Surrogate-model predictions

Within ML-predicted r²SCAN+rVV10, BaMg₂Sb₂(0001) [P-3m1] on a CaZn₂As₂(0001) [P-3m1] substrate is found to have a work of separation of 0.9 J/m². Ta(100) [Im-3m] on a LaCd(110) [Pm-3m] substrate was studied in ML-predicted r²SCAN+rVV10, where its work of separation equals 2.7 J/m². BaCu₂S₂(100) [Pnma] on a BeSe(100) [F-43m] substrate was studied in ML-predicted r²SCAN+rVV10, where its work of separation equals 1.4 J/m². SrPd₂(111) [Fd-3m] on a SrTl(100) [Pm-3m] substrate was studied in ML-predicted r²SCAN+rVV10, where its work of separation equals 1.8 J/m². Within ML-predicted r²SCAN+rVV10, Rh(001) on Al2O3(11−20) (corundum structure) (remark: this method failed a lab check: a work of adhesion's change between two substrates) is found to have a work of separation of 1.6 J/m². Within ML-predicted r²SCAN+rVV10, Pd₇Se₂(100) [P2₁/c] on a NiSi(011) [Pnma] substrate is found to have a work of separation of 3.4 J/m². Within ML-predicted r²SCAN+rVV10, TiAl(101) bonded to In₂O₃(01−12) (corundum structure) (remark: this method failed a lab check: a work of adhesion's change between two substrates) is found to have a work of separation of 3.2 J/m². Cu₂SnTe₃(010) [Imm2] on a ScVO₄(100) [I4₁/amd] substrate was studied in ML-predicted r²SCAN+rVV10 (remark: this method failed a lab check: work of separation), where its work of separation equals 0.4 J/m².